Neural-network predictions.

According to ML-DFT (r2SCAN), TaPd₉Al₂ (P4/mmm) has a ρ0λ along the best axis of 20.2 ×10⁻¹⁶ Ω m². At the ML-DFT (r2SCAN) level, Sc4AgInGa2 (R-3m) shows a ρ0λ along the best axis of 19.5 ×10⁻¹⁶ Ω m². According to ML-DFT (r2SCAN), SrGeN (C2/m) has a ρ0λ along the best axis of 35.8 ×10⁻¹⁶ Ω m². According to ML-DFT (r2SCAN), TiCo₁₂B₆ (R3̄m) has a ρ0λ along the best axis of 14.6 ×10⁻¹⁶ Ω m². According to ML-DFT (r2SCAN), tricobalt boride (Co₃B) (I4̄) has a ρ0λ along the best axis of 13.7 ×10⁻¹⁶ Ω m². According to ML-DFT (r2SCAN), BaSn₁₄Mo₃Pd₅ (Immm) has a ρ0λ along the best axis of 26.6 ×10⁻¹⁶ Ω m². At the ML-DFT (r2SCAN) level, Ti₃CO₂ (Immm) shows a ρ0λ along the best axis of 7.0 ×10⁻¹⁶ Ω m². According to ML-DFT (r2SCAN), Ca₈Si₁₁ (Imm2) has a ρ0λ along the best axis of 22.5 ×10⁻¹⁶ Ω m². According to ML-DFT (r2SCAN), Sc₄Rh₃Cu (P2) has a ρ0λ along the best axis of 13.8 ×10⁻¹⁶ Ω m². At the ML-r²SCAN+rVV10 level, Y5GePt4 (I4/m) shows a ρ0λ along the best axis of 13.6 ×10⁻¹⁶ Ω m². According to ML-DFT (r2SCAN), RhGa₂Si₂ (C2/m) has a ρ0λ along the best axis of 14.2 ×10⁻¹⁶ Ω m². At the ML-DFT (r2SCAN) level, Ba₃Rh₂Ga₉ (Immm) shows a ρ0λ along the best axis of 20.1 ×10⁻¹⁶ Ω m². According to ML-r²SCAN+rVV10, LaIn6Bi2As (P4/nmm) has a ρ0λ along the best axis of 14.8 ×10⁻¹⁶ Ω m². According to ML-r²SCAN+rVV10, La₃IrS₂ (I4/mmm) has a ρ0λ along the best axis of 15.5 ×10⁻¹⁶ Ω m². According to ML-DFT (r2SCAN), Mn3Pd3Pt2 (Cmmm) has a ρ0λ along the best axis of 12.8 ×10⁻¹⁶ Ω m². According to ML-DFT (r2SCAN), Ag₇GaMg₄ (P6₃/mmc) has a ρ0λ along the best axis of 13.3 ×10⁻¹⁶ Ω m². According to ML-r²SCAN+rVV10, Gd₆PtS₅ (C2/m) has a ρ0λ along the best axis of 36.8 ×10⁻¹⁶ Ω m². According to ML-DFT (r2SCAN), SrCo₂Ge₂ (Fddd) has a ρ0λ along the best axis of 20.2 ×10⁻¹⁶ Ω m². At the ML-DFT (r2SCAN) level, YAu2Sn4 (C2/m) shows a ρ0λ along the best axis of 15.3 ×10⁻¹⁶ Ω m². According to ML-DFT (r2SCAN), Y₂LaPd₃ (Cmmm) has a ρ0λ along the best axis of 10.3 ×10⁻¹⁶ Ω m². At the ML-DFT (r2SCAN) level, Sr₂Fe₂In (Fdd2) shows a ρ0λ along the best axis of 30.3 ×10⁻¹⁶ Ω m². At the ML-r²SCAN+rVV10 level, Ag₂Sn₇Te₁₃ (P4₂/mmc) shows a ρ0λ along the best axis of 29.7 ×10⁻¹⁶ Ω m². According to ML-DFT (r2SCAN), Ta₈Ru (I4/mmm) has a ρ0λ along the best axis of 5.43 ×10⁻¹⁶ Ω m². At the ML-DFT (r2SCAN) level, Nb₄MoPt (P2/m) shows a ρ0λ along the best axis of 9.8 ×10⁻¹⁶ Ω m².